ML-r2SCAN predicts that neutral v_O in O9 Sr1 Zr4 in P321 (O-rich limit) has a formation energy of 6.19 eV.
ML-r2SCAN predicts that a-Co72Nb18P10 (remark: a learned potential made the glass; the modulus is about 15% above a fully relaxed glass's) has an E of 165 GPa.
ML-r2SCAN predicts that crystalline Os3NbN4 on amorphous HfO2 with 7 O/nm² between them (remark: a learned potential made the glass) has an unrelaxed work of adhesion of 3.61 J/m².
ML-r2SCAN predicts that the (001) surface of tetragonal barium magnesium disilicate (from the bulk band edges) has a valence band maximum below the vacuum level of 3.13 eV.
ML-HSE06 + spin-orbit coupling gives GaAs/Al0.25Ga0.75Sb on InP(001) (remark: this method failed a lab check) a valence band discontinuity ΔE_v (positive if higher in GaAs) of -0.56 eV.
ML-r2SCAN gives Co9 Mg3 Ru1 Sc12 Zn3 in I4/mmm an incompressibility of 85 GPa.
ML-r²SCAN+rVV10 predicts that La4MoS8 in Pc has a m_h of 2.88 m_e.
ML-r²SCAN with HSE06 band edges predicts that Ti_Ta in gamma-tantalum oxynitride (under the most favorable growth conditions for the defect) (remark: further charges may be stable) has an E_form (E_F at midgap) of 1.60 eV.
ML-r2SCAN predicts that amorphous Sb45Sr36Mg19 oxide (remark: a learned potential made the glass) has an energy of formation (E_form) of -2.47 eV per atom.
ML-r²SCAN+rVV10 gives Ac1 La1 O1 S5 Si2 Te1 in C2/m a ΔH_f of -1.87 eV per atom.
ML-r2SCAN gives Co1 Mg7 Sc4 Zn1 in R-3m a rigidity modulus of 28.9 GPa.
ML-r2SCAN gives the LuB2/Si(111) metal-semiconductor junction an interface energy per unit area of 1.13 J/m².